ML-r²SCAN+U+rVV10 gives the (010) surface of Mn5Cr4O12 (P-1) an E_vac − E_VBM of 4.77 eV.

ML-r²SCAN gives the (112) surface of WFeNi14 (P4/mmm) a workfunction of 4.99 eV.

ML-r²SCAN with HSE06 band edges gives Mo on Cu's site in Cu2MoO5 (P21/c) (remark: further charges may be stable) a (+/0) donor level above the valence band of 2.50 eV.

an ML model of a calculation of effective masses (r²SCAN on HSE06's structure, without spin-orbit coupling) predicts that C5H6Br2N2O2 (Pnma) has a direction-averaged hole mass of 4.7 m₀.

ML-r²SCAN+rVV10 gives Os(0001) on AlN(10−10) (wurtzite structure) (remark: this method failed a lab check) an ideal work of separation of 2.70 J/m^2.

an ML model of a dielectric-dependent hybrid + spin-orbit coupling predicts that the interface of SrGeO3 with SrTiO3 on KNbO3(001) (remark: this method failed a lab check) has a valence band step from SrTiO3 to SrGeO3 of -0.10 eV.

ML-r²SCAN with HSE06 band edges gives the Zn/AlGaN2(000-1) contact (remark: this method failed a lab check) a Φ_Bn of 2.19 eV.

ML-r²SCAN predicts that P solute in Pt at 400 K has a ΔG_seg (bulk → GB) of -1.49 eV.

ML-r²SCAN gives FrZnGaF6 (Imma) an electron band mass of 0.46 m₀.

ML-r²SCAN+rVV10 with HSE06 band edges gives cubic BaO(100) with a rhombohedral YOF(0001) overlayer a valence band step from BaO to YOF of -3.32 eV.

ML-r²SCAN gives GaV2O6 (P42/mnm) a bulk modulus B_0 of 247 GPa.

ML-r²SCAN+rVV10 gives WAg2S4 (2L) (remark: this method failed a lab check) a W_sep of 0.235 J/m^2.